These calculated values have been blurred a little, so none is exact.

At the approximate HSE06 hybrid DFT level, the (0/+) donor level above the valence band for the H_i-Y_Hf complex in ferroelectric orthorhombic hafnium oxide is 0.50 eV.
We report the approximate r2SCAN meta-GGA dopant energy on the As lattice site in the second Al0.5Ga0.5As atomic layer from the interface, relative to the primary interface site for substitutional Bi on the As site at the Al0.5Ga0.5As/GaAs(001) interface (1.56 x 10^14 cm^-2) as about 0.17 eV.
Approximate r2SCAN+rVV10 with HSE06 band edges | orthorhombic PbO(100)/orthorhombic GdGaO3(110) (remark: 4f levels left out) | barrier height for holes going from the film to the substrate | 1.7 eV
Within the approximate r2SCAN+rVV10 with HSE06 band edges approximation, the barrier height for electrons going from the substrate to the film for orthorhombic RbO(011)/tetragonal ZnF2(100) takes the value about 2.72 eV.
For migration of the cobalt interstitial in rutile germanium dioxide (q = +2, unpaired electrons: 1) (remark: By the program's test, r2SCAN's top is a crossing of two electronic states, and not a smooth saddle; If the spin changes on the way, to 3 unpaired electrons, the barrier in r2SCAN could be as low as 0.66 eV; If the spin changes on the way, to 3 unpaired electrons, the barrier in HSE06 could be as low as 0.41 eV), the E_mig along [0 0 1] expected from approximate r2SCAN meta-GGA is 1.10 eV.
The binding energy E_b (positive = bound) for C_O^{2-} + Ga_Hf^{-} → (C_O–Ga_Hf)^{3-} for the Ga_Hf-C_O complex in ordered Hf0.5Zr0.5O2 (Pc, ordered arrangement of the alloy atoms), according to approximate r2SCAN meta-GGA, is about 0.30 eV.
The approximate r2SCAN meta-GGA lowest total energy found for defects 3.96 Å apart minus that of the nearest pair in the 0 charge state for F on O's site next to N on O's site in α-Al2O3 (R-3c) is 0.5 eV.
For the binding energy E_b (positive = bound) for neutral defects for the Si_B-Be_B complex in hexagonal boron nitride, the approximate HSE06 hybrid DFT value is 4.38 eV.
Based on approximate PBE0, the (-/0) acceptor level above the valence band for the V_O-Sn_Si complex in alpha-quartz silica is estimated at 7.25 eV.
Property: (0/+) donor level above the valence band; system: the Co_i-Zn_Si complex in diamond cubic silicon; approximate r2SCAN meta-GGA value: -0.18 eV.
Based on approximate r2SCAN meta-GGA, the energy barrier for migration within the (0 0 1) plane for migration of the gallium interstitial in hexagonal lanthanum oxide (q = +1) is estimated at about 1.16 eV.
For reference, the approximate r2SCAN+rVV10 with HSE06 band edges barrier height for holes going from the bottom layer to the top layer for monolayer BiOBr stacked on monolayer In2Se3-oct (remark: this method failed a lab check: barrier for holes) is about 0.71 eV.
Note on Mg substituting for Ge or Si at the Ge/Si(110) heterointerface (1.59 x 10^14 cm^-2): site energy w.r.t. the main interface site (substitutional, bulk-like Ge) with approximate HSE06 hybrid DFT is -0.1 eV.
Within the approximate r2SCAN meta-GGA approximation, the (-/+) transition level above the valence band for the H_i-V_O complex in periclase (magnesium oxide) (remark: the atom fills the vacancy; at or just beyond a band edge in HSE06) takes the value 5.92 eV.
Evaluating the electron Schottky barrier shift Δφ_Bn for sample 1 of silicon contacted by amorphous Mo0.33Si0.67 with the Si atom at site 1 of plane 1 (adjacent to 1 Mo and 4 Si) replaced by As with approximate r2SCAN (VASP, unrelaxed) gives 0.0 eV.
Result for Ga on Si's site next to vanadium (V, which isn't a vacancy) on Si's site in 4H-SiC (P63mc), approximate r2SCAN meta-GGA level, (-/0) acceptor level above the valence band: 1.3 eV.
Note that the approximate r2SCAN meta-GGA energy change on moving the impurity from bulk silicon to the interface for an interstitial H atom at the Si0.5Ge0.5-on-Si(110) interface (0.6 x 10^14 cm^-2) (remark: the alloy is an ordered stand-in) is -0.05 eV.
